ML estimates for materials that may not exist (not calculations):

amorphous Y0.51Si0.4Al0.09O1.7 / ML-r2SCAN+rVV10 (remark: a learned potential made the glass) / material density 4.02 g/cm^3
HgO bilayer / ML-r2SCAN+rVV10 (remark: this method failed a lab check) / work of separation 0.451 J/m²